- N6 O1 Ru2 Sr6 [R$\bar{3}$]: ML-PBEsol+U refractive index 3.04
- K2CeAs2O6 [P-3m1]: ML-HSE06 refractive index 1.83
- Sr2HfZrO6 [P21]: ML-r²SCAN, of the electrons alone, at long wavelengths refractive index 2.03
- LaAsO4 [I41/a]: ML-r2SCAN refractive index 1.92
- F5 Fe1 H2 [Pnma]: ML-r²SCAN+U and HSE06 refractive index 1.495
- As1 Ba2 O1 P1 Zn2 [Cm]: ML-r2SCAN refractive index 2.83
- Ag1 Hg1 La1 Te3 [P2$_1$/m]: ML-HSE06 refractive index 3.11
- Rb2Te2 [Immm]: ML-HSE06 refractive index 1.95
- RbZnIn2P3 [P42/mmc]: ML-r²SCAN, of the electrons alone, at long wavelengths refractive index 2.94
- Ca2 Hf1 O4 [C2/m]: ML-HSE06 refractive index 1.82
- C1 Mn2 Mo1 O6 [R$\bar{3}$]: ML-HSE06, on the structure from r²SCAN, of the electrons alone, at long wavelengths refractive index 2.32
- CaPoF6 [Fm-3m]: ML-HSE06 refractive index 1.410
- As2 In1 O8 Y1 [I$\bar{4}$m2]: ML-r2SCAN refractive index 1.88
- Ga4 O11 S16 Ti4 V2 [C2/m]: ML-HSE06 refractive index 2.33
- Sc4MgMo2O12 [P-1]: ML-HSE06 refractive index 2.16
- CaZn2MnF8 [I-4]: ML-HSE06 refractive index 1.503